Predictions of a model fitted to DFT (not simulated directly):

Q: What does ML-DD-RSH-CAM give for a vacancy on the Zn sublattice (V_Zn) in Mg2ZnSeTe2 (No. 36) (remark: further charges may be stable)?
A: The (0/-) thermodynamic transition level above the valence band edge is 1.17 eV.

Task: estimate the ML-r2SCAN with HSE06 band edges result for a Mg atom occupying a Ga lattice site (Mg_Ga) in ordered Ga0.25Al0.75N (No. 31) (remark: further charges may be stable).
Answer: (0/-) thermodynamic transition level above the valence band edge 0.92 eV

Task: estimate the ML-HSE06 hybrid DFT result for a vacancy on the Y sublattice (V_Y) in yttrium copper indium telluride Y2CuInTe4 (No. 63) (remark: further charges may be stable).
Answer: (0/-) thermodynamic transition level above the valence band edge 0.00 eV

Task: estimate the ML-HSE06 hybrid DFT result for a Li atom occupying a Sr lattice site (Li_Sr) in barium strontium calcium sulfide Ba8Sr3CaS12 (No. 21) (remark: further charges may be stable).
Answer: (0/-) thermodynamic transition level above the valence band edge 0.53 eV

Q: What does ML-r2SCAN with HSE06 band edges give for Li on Zn's site in CuZn2InSe4 (I-42m) (remark: further charges may be stable)?
A: The (0/-) thermodynamic transition level above the valence band edge is 0.06 eV.

Q: What does ML-r2SCAN+rVV10 with HSE06 band edges give for a vacancy on the Mo sublattice (V_Mo) in copper titanium molybdenum selenide Cu6TiMoSe8 (No. 121) (remark: further charges may be stable)?
A: The (0/-) thermodynamic transition level above the valence band edge is 0.79 eV.

Q: What does ML-HSE06 hybrid DFT give for a Pt atom occupying a Ca lattice site (Pt_Ca) in nordenskiöldine (CaSn(BO3)2) (remark: further charges may be stable)?
A: The (0/-) thermodynamic transition level above the valence band edge is 4.99 eV.

Q: What does ML-HSE06 hybrid DFT give for a Ni atom occupying a Be lattice site (Ni_Be) in lithium beryllium nitride LiBeN (No. 14) (remark: further charges may be stable)?
A: The (0/-) thermodynamic transition level above the valence band edge is 2.70 eV.

Q: What does ML-HSE06 hybrid DFT give for a Sb atom occupying a Te lattice site (Sb_Te) in neodymium indium telluride NdInTe3 (No. 62) (remark: further charges may be stable; 4f levels left out)?
A: The (0/-) thermodynamic transition level above the valence band edge is 0.14 eV.

Task: estimate the ML-HSE06 hybrid DFT result for a Br atom occupying an O lattice site (Br_O) in Y2O2(O2) (No. 12) (remark: further charges may be stable).
Answer: (0/-) thermodynamic transition level above the valence band edge 2.80 eV

Q: What does ML-r2SCAN+rVV10 with HSE06 band edges give for an O atom occupying a P lattice site (O_P) in ordered InAs0.25P0.75 (No. 215) (remark: further charges may be stable)?
A: The (0/-) thermodynamic transition level above the valence band edge is 1.14 eV.

Q: What does ML-HSE06 hybrid DFT give for an Au atom occupying a Mg lattice site (Au_Mg) in ordered Mg0.5Cd0.5O (No. 8) (remark: further charges may be stable)?
A: The (0/-) thermodynamic transition level above the valence band edge is 1.95 eV.

Task: estimate the ML-HSE06 hybrid DFT result for B on Ge's site in La3CuGeSe7 (P63) (remark: further charges may be stable).
Answer: (0/-) thermodynamic transition level above the valence band edge 0.16 eV

Q: What does ML-HSE06 hybrid DFT give for Gd on Y's site in YSc3Se6 (P21/m) (remark: further charges may be stable; 4f levels left out)?
A: The (0/-) thermodynamic transition level above the valence band edge is 1.53 eV.

Task: estimate the ML-HSE06 hybrid DFT result for S on Sn's site in SnS2 (P21/c) (remark: further charges may be stable).
Answer: (0/-) thermodynamic transition level above the valence band edge 2.04 eV

Q: What does ML-r2SCAN with HSE06 band edges give for a vacancy on the Li sublattice (V_Li) in LiBiGeS4 (No. 126) (remark: further charges may be stable)?
A: The (0/-) thermodynamic transition level above the valence band edge is 0.39 eV.